Surrogate-model predictions

compound & method & remark & result \\
\hline
MgRh$_2$O$_4$ (100) covered by Na (100) & ML-predicted r2SCAN+rVV10 & this method failed a lab check: work of separation & work per unit area to separate the interface into two free surfaces 3.1 J/m² \\
Fmmm Cs2P3(001) on P41212 TeO2(100) & ML-predicted r2SCAN+rVV10 & - & work per unit area to separate the interface into two free surfaces 0.6 J/m² \\
Hf (0001) covered by tetragonal MoO$_2$ (100) & ML-predicted r2SCAN+rVV10 & - & work per unit area to separate the interface into two free surfaces 4.2 J/m² \\
BaSiF$_6$ (10$\bar{1}$0) covered by Lu$_2$Ti$_2$O$_7$ (100) & ML-predicted r2SCAN+rVV10 & - & work per unit area to separate the interface into two free surfaces 0.7 J/m² \\
SrCaGe (100) covered by Ti$_5$Si$_4$ (001) & ML-predicted r2SCAN+rVV10 & this method failed a lab check: work of separation & work per unit area to separate the interface into two free surfaces 1.7 J/m² \\
O-terminated PdCoO$_2$ (0001)/Pd (111) interface & ML-predicted r2SCAN+rVV10 & this method has passed no lab check, and failed one on pairs that react & reversible work per unit area to separate the interface into two free surfaces 2.9 J/m² \\
MgF$_2$ (100) covered by BaSe (100) & ML-predicted r2SCAN+rVV10 & - & work per unit area to separate the interface into two free surfaces 0.5 J/m² \\
AgAlS$_2$ (101) covered by RuS$_2$ (100) & ML-predicted r2SCAN+rVV10 & - & work per unit area to separate the interface into two free surfaces 0.7 J/m² \\
Rb$_2$O (111) covered by BaSiO$_3$ (001) & ML-predicted r2SCAN+rVV10 & - & work per unit area to separate the interface into two free surfaces 0.4 J/m² \\
MoSe$_2$ (0001) covered by WC (10$\bar{1}$0) & ML-predicted r2SCAN+rVV10 & this method failed a lab check: work of separation & work per unit area to separate the interface into two free surfaces 0.5 J/m² \\
Fddd RuAl2(001) on R-3c AlF3(0001) & ML-predicted r2SCAN+rVV10 & - & work per unit area to separate the interface into two free surfaces 0.9 J/m² \\
Fm-3m Co(100) on I41/a CaWO4(001) & ML-predicted r2SCAN+rVV10 & this method failed a lab check: work of separation & work per unit area to separate the interface into two free surfaces 1.1 J/m² \\